Machine-learning estimates, not calculations

ML-estimated r2SCAN+rVV10 predicts that CuZn (110) in contact with SrMoO$_{3}$ (110) (cubic perovskite structure) (remark: this method has passed no lab check, and failed one on pairs that react) has a W$_{sep}$ of 1.14 J/m². ML-estimated r2SCAN+rVV10 predicts that TiAl(101) on TiSi2(111) (C49 structure) (remark: this method has passed no lab check, and failed one on pairs that react) has a W$_{sep}$ of 3.19 J/m². ML-estimated r2SCAN+rVV10 predicts that BaPbO$_{3}$ (110) covered by RbSmO$_{2}$ (0001) has a W$_{sep}$ of 0.95 J/m². ML-estimated r2SCAN+rVV10 predicts that CaTiO$_{3}$ (100) covered by Nb$_{3}$Pt (110) (remark: this method failed a lab check: work of separation) has a W$_{sep}$ of 2.7 J/m². ML-estimated r2SCAN+rVV10 predicts that ZnTe (110) covered by RbSmO$_{2}$ (10-14) has a W$_{sep}$ of 0.47 J/m². ML-estimated r2SCAN+rVV10 gives ZnAl$_{2}$Te$_{4}$ (100) covered by cubic SrZrO$_{3}$ (110) a W$_{sep}$ of 0.29 J/m². ML-estimated r2SCAN+rVV10 predicts that ZrPtGe (100) covered by Sn (100) has a W$_{sep}$ of 2.82 J/m². ML-estimated r2SCAN+rVV10 gives CuPd(110) on HfSi2(111) (C49 structure) (remark: this method has passed no lab check, and failed one on pairs that react) a W$_{sep}$ of 3.72 J/m². ML-estimated r2SCAN+rVV10 predicts that BaMoO$_{3}$ (111) covered by Pt (111) has a W$_{sep}$ of 4.04 J/m². ML-estimated r2SCAN+rVV10 gives CaZrO$_{3}$ (010) covered by MgAl$_{2}$O$_{4}$ (100) a W$_{sep}$ of 2.54 J/m². ML-estimated r2SCAN+rVV10 gives SrN$_{2}$O$_{6}$ (100) covered by cubic ZnS (100) a W$_{sep}$ of 0.32 J/m². ML-estimated r2SCAN+rVV10 predicts that Pm-3m FeCo(110) on P-3m1 MgBe2N2(0001) (remark: this method failed a lab check: work of separation) has a W$_{sep}$ of 1.34 J/m². ML-estimated r2SCAN+rVV10 gives P21/m TaSe3(10-1) on P21212 Pd7Se4(110) a W$_{sep}$ of 0.74 J/m². ML-estimated r2SCAN+rVV10 predicts that cubic GaN (100) covered by CaI$_{2}$ (0001) has a W$_{sep}$ of 0.24 J/m². ML-estimated r2SCAN+rVV10 gives LaCuO$_{2}$ (11-20) covered by Sc$_{2}$C (10-10) (remark: this method failed a lab check: work of separation) a W$_{sep}$ of 1.61 J/m². ML-estimated r2SCAN+rVV10 predicts that δ-NbN (100) covered by TaP (103) has a W$_{sep}$ of 1.94 J/m².